At the ML-r²SCAN with hybrid band edges level, an a-GaN gate dielectric on monolayer MoS2 (remark: a learned potential made the glass; this method failed a lab check) shows a conduction band discontinuity (GaN relative to MoS2) of 0.62 eV. At the ML-r²SCAN with hybrid band edges level, an a-Zn0.7Pr0.3O0.7N0.3 gate dielectric on Si (remark: a learned potential made the glass; this method failed a lab check; 4f levels left out) shows a conduction band discontinuity (Zn0.7Pr0.3O0.7N0.3 relative to Si) of -0.02 eV. According to ML-r²SCAN with hybrid band edges, an a-Sc0.9As0.1O1.6 gate dielectric on GaN (remark: a learned potential made the glass; this method failed a lab check) has a conduction band discontinuity (Sc0.9As0.1O1.6 relative to GaN) of 1.81 eV. At the ML-r²SCAN with hybrid band edges level, an a-Al2Si2O7 gate dielectric on InAlAs2 (remark: a learned potential made the glass; this method failed a lab check) shows a conduction band discontinuity (Al2Si2O7 relative to InAlAs2) of 2.83 eV. At the ML-r²SCAN with hybrid band edges level, amorphous Y2O5 on InAs (remark: a learned potential made the glass; this method failed a lab check) shows a conduction band discontinuity (Y2O5 relative to InAs) of 3.40 eV. At the ML-r²SCAN with hybrid band edges level, amorphous Al2O3 on monolayer MoSe2 (remark: a learned potential made the glass; this method failed a lab check) shows a conduction band discontinuity (Al2O3 relative to MoSe2) of 1.70 eV. According to ML-r²SCAN with hybrid band edges, an a-Hf0.6B0.4O1.54N0.17 gate dielectric on GaN (remark: a learned potential made the glass; this method failed a lab check) has a conduction band discontinuity (Hf0.6B0.4O1.54N0.17 relative to GaN) of 2.32 eV. According to ML-r²SCAN with hybrid band edges, an a-Y0.8Hf0.2O0.97N0.42 gate dielectric on SiGe (remark: a learned potential made the glass; this method failed a lab check) has a conduction band discontinuity (Y0.8Hf0.2O0.97N0.42 relative to SiGe) of 1.45 eV. According to ML-r²SCAN with hybrid band edges, amorphous In0.6Ca0.4O1.3 on 4H-SiC (remark: a learned potential made the glass; this method failed a lab check) has a conduction band discontinuity (In0.6Ca0.4O1.3 relative to 4H-SiC) of -1.85 eV. At the ML-r²SCAN with hybrid band edges level, an a-PrSmO3 gate dielectric on Si (remark: a learned potential made the glass; this method failed a lab check; 4f levels left out) shows a conduction band discontinuity (PrSmO3 relative to Si) of 1.58 eV. At the ML-r²SCAN with hybrid band edges level, an a-Be0.9Ti0.1O1.1 gate dielectric on GaN (remark: a learned potential made the glass; this method failed a lab check) shows a conduction band discontinuity (Be0.9Ti0.1O1.1 relative to GaN) of 2.03 eV. According to ML-r²SCAN with hybrid band edges, an a-TbBO3 gate dielectric on 4H-SiC (remark: a learned potential made the glass; this method failed a lab check; 4f levels left out) has a conduction band discontinuity (TbBO3 relative to 4H-SiC) of 1.33 eV. At the ML-r²SCAN with hybrid band edges level, an a-Sc0.7Al0.3O0.91N0.39 gate dielectric on 4H-SiC (remark: a learned potential made the glass; this method failed a lab check) shows a conduction band discontinuity (Sc0.7Al0.3O0.91N0.39 relative to 4H-SiC) of 0.38 eV. At the ML-r²SCAN with hybrid band edges level, an a-ErPrO3 gate dielectric on InAs (remark: a learned potential made the glass; this method failed a lab check; 4f levels left out) shows a conduction band discontinuity (ErPrO3 relative to InAs) of 3.12 eV. According to ML-r²SCAN with hybrid band edges, amorphous P0.8Lu0.2O2.3 on 4H-SiC (remark: a learned potential made the glass; this method failed a lab check) has a conduction band discontinuity (P0.8Lu0.2O2.3 relative to 4H-SiC) of 4.18 eV. At the ML-r²SCAN with hybrid band edges level, an a-La0.6Hf0.4O1.7 gate dielectric on SiGe3 (remark: a learned potential made the glass; this method failed a lab check) shows a conduction band discontinuity (La0.6Hf0.4O1.7 relative to SiGe3) of 2.56 eV. According to ML-r²SCAN with hybrid band edges, amorphous La0.7B0.3O1.09N0.27 on monolayer MoTe2 (remark: a learned potential made the glass; this method failed a lab check) has a conduction band discontinuity (La0.7B0.3O1.09N0.27 relative to MoTe2) of 2.73 eV. At the ML-r²SCAN with hybrid band edges level, an a-La0.8Y0.2O1.5 gate dielectric on 3C-SiC (remark: a learned potential made the glass; this method failed a lab check) shows a conduction band discontinuity (La0.8Y0.2O1.5 relative to 3C-SiC) of 2.84 eV. At the ML-r²SCAN with hybrid band edges level, an a-Ti0.8Zr0.2O2 gate dielectric on monolayer MoS2 (remark: a learned potential made the glass; this method failed a lab check) shows a conduction band discontinuity (Ti0.8Zr0.2O2 relative to MoS2) of 0.60 eV. According to ML-r²SCAN with hybrid band edges, an a-Ti2Y2O7 gate dielectric on GaN (remark: a learned potential made the glass; this method failed a lab check) has a conduction band discontinuity (Ti2Y2O7 relative to GaN) of 1.06 eV. At the ML-r²SCAN with hybrid band edges level, an a-Lu0.9Ba0.1O1.45 gate dielectric on GaSb (remark: a learned potential made the glass; this method failed a lab check) shows a conduction band discontinuity (Lu0.9Ba0.1O1.45 relative to GaSb) of 2.14 eV. At the ML-r²SCAN with hybrid band edges level, an a-Dy0.8Be0.2O1.4 gate dielectric on 4H-SiC (remark: a learned potential made the glass; this method failed a lab check; 4f levels left out) shows a conduction band discontinuity (Dy0.8Be0.2O1.4 relative to 4H-SiC) of 0.14 eV. According to ML-r²SCAN with hybrid band edges, an a-Si0.7Ti0.3O2 gate dielectric on SiGe (remark: a learned potential made the glass; this method failed a lab check) has a conduction band discontinuity (Si0.7Ti0.3O2 relative to SiGe) of 1.77 eV. At the ML-r²SCAN with hybrid band edges level, amorphous Si0.9B0.1O1.67N0.19 on GaN (remark: a learned potential made the glass; this method failed a lab check) shows a conduction band discontinuity (Si0.9B0.1O1.67N0.19 relative to GaN) of 3.96 eV.